Estimated by a model fitted to DFT

surrogate r2SCAN+rVV10 run on YPt3(100) [Pm-3m] covered by LuS(100) [Fm-3m] finished: work of separation = 3.5 J/m²
surrogate r2SCAN+rVV10 run on CuI(110) [F-43m] covered by Sr3GeO(100) [Pnma] finished: work of separation = 1.2 J/m²
surrogate r2SCAN+rVV10 run on Tl(0001) on NbN(110) (rock salt structure) (remark: this method has passed no lab check, and failed one on pairs that react) finished: work of separation = 1.7 J/m²
surrogate r2SCAN+rVV10 run on PbTi3O7(100) [P21/m] covered by Bi2Te2S(0001) [R-3m] finished: work of separation = 0.3 J/m²
surrogate r2SCAN+rVV10 run on Hf2Ge(112) [I4/mcm] covered by Hf(0001) [P63/mmc] finished: work of separation = 4.2 J/m²
surrogate r2SCAN+rVV10 run on Sr2Ge(100) [Pnma] covered by Cu3Au(111) [Pm-3m] (remark: this method failed a lab check: work of separation) finished: work of separation = 1.4 J/m²
surrogate r2SCAN+rVV10 run on CuBr(110) [F-43m] covered by Sr2NBr(10-14) [R-3m] finished: work of separation = 0.8 J/m²
surrogate r2SCAN+rVV10 run on Ag3AsS4(010) [Pmn21] covered by Ta2Te3(20-1) [C2/m] (remark: this method failed a lab check: work of separation) finished: work of separation = 0.3 J/m²
surrogate r2SCAN+rVV10 run on Pm-3m ZrIr3(100) on Fm-3m TaC(100) finished: work of separation = 4 J/m²
surrogate r2SCAN+rVV10 run on Sr3GeO(001) [Pnma] covered by Fe(110) [Im-3m] (remark: this method failed a lab check: work of separation) finished: work of separation = 1.3 J/m²
surrogate r2SCAN+rVV10 run on InGaAs2(100) [P-4m2] [zincblende (110)] covered by Co2MnAl(100) [Fm-3m] (remark: this method failed a lab check: work of separation) finished: work of separation = 2.3 J/m²
surrogate r2SCAN+rVV10 run on ThO2(111) [Fm-3m] covered by ZnS(0001)A [P63mc] finished: work of separation = 0.3 J/m²
surrogate r2SCAN+rVV10 run on Im-3m Li(110) on Fm-3m SrS(100) (remark: this method failed a lab check: work of separation) finished: work of separation = 0.5 J/m²
surrogate r2SCAN+rVV10 run on InAs(111)A [F-43m] covered by Ga4GeO8(20-1) [C2/m] finished: work of separation = 1.1 J/m²
surrogate r2SCAN+rVV10 run on Co2Si(100) [Pnma] covered by Hf5Te4(100) [I4/m] finished: work of separation = 2.9 J/m²
surrogate r2SCAN+rVV10 run on ZrO2(100) [P42/nmc] covered by WC(11-20) [P-6m2] (remark: this method failed a lab check: work of separation) finished: work of separation = 2.4 J/m²